None of the values below was calculated or measured; each is a machine-learned estimate of what the named method would yield. Some random noise has been added.

Entry for Ga occupying one Si site at the interface of NbNi3 on SiGe(001) (remark: an idealized interface): estimated r2SCAN bulk-to-interface segregation energy = -0.9 eV.
Estimated HSE06 predicts the neutral binding energy (referenced to the two isolated neutral defects, positive if pairing is favoured) for a complex of La on the Ge sublattice and one Zn atom in an interstitial position at nearest-neighbour separation in rutile GeO2 to be 4.07 eV.
In this work, the complex binding energy (sum of the two neutral formation energies minus that of the neutral pair) for a defect pair in WS2 (P63/mmc) with a vacancy left by a missing S atom next to one Sr atom in place of a host W atom at the estimated HSE06 level is 2.5 eV.
The table lists the estimated HSE06 complex binding energy (sum of the two neutral formation energies minus that of the neutral pair) for interstitial Ta and substitutional Si on the As site side by side in zinc-blende GaAs as about 2.2 eV.
System: the nearest-neighbour pair of an extra Nb atom between lattice sites and Se substituting for Si in SiGe, ordered as zinc blende (the real alloy is random) (remark: all defects neutral); functional: estimated HSE06; defect-defect binding energy: about 0.61 eV.
The entry for Be substituting for Si with Fe occupying one Ge site as its nearest neighbour in SiGe records the estimated HSE06 complex binding energy (sum of the two neutral formation energies minus that of the neutral pair) as 0.1 eV.
For the Zn_i defect at the plane of contact between HfN (rock salt) and Si(110) (remark: an idealized interface), estimated r2SCAN gives the segregation energy per dopant atom as about -1.25 eV.
The estimated HSE06 value of the pairing energy (isolated neutral defects minus neutral pair, positive if bound) for substitutional Ta on the Al site in the first coordination shell of an extra Zr atom between lattice sites in Al2O3 (R-3c) is about 1.45 eV.
The pair binding energy (neutral charge states, negative if unbound) that estimated HSE06 assigns to one N atom in place of a host O atom next to S on the O sublattice in ZrO2 (P21/c) is 0.7 eV.
For the Ti(0001)/Ga-ended Ti2GaC(0001) (211 MAX structure) junction incorporating B at 5.3 atoms per nm² (remark: this method has passed no lab check, and failed one on pairs that react), the separation energy per unit area (after relaxation, impurity kept on the side that minimizes the energy) at the estimated r2SCAN+rVV10 level of theory is 3.4 J/m².
What does estimated HSE06 give for the neutral-interstitial binding energy of the defect in silicon made by adding the Pt interstitial to a cluster of four Sn substituted next to a vacancy? about 1.45 eV.
Within estimated r2SCAN+rVV10, the interfacial work of separation for Ag(001) deposited over 4.6 Cl atoms per square nanometre on delafossite-type PdCoO2(01-12) (remark: this method has passed no lab check, and failed one on pairs that react) comes to 0.7 J/m2.
Estimated HSE06 neutral-pair binding energy (positive when the pair is more stable than its separate neutral parts) for one vanadium atom adsorbed on the sheet directly beside an extra Ni atom on the monolayer in monolayer WSe2: 0.7 eV.
The estimated HSE06 functional places the neutral-state binding energy for a defect pair in bulk hexagonal BN with Li at an interstitial site next to one Fe atom in place of a host B atom at about 2.3 eV.
The entry for an interface holding S at a coverage of 0.29 ML between Pb(111) and Al-ended 211 MAX-type Ti2AlC(0001) (remark: not checked against measurements) records the estimated r2SCAN relaxed separation energy per unit area as 0.30 J/m².
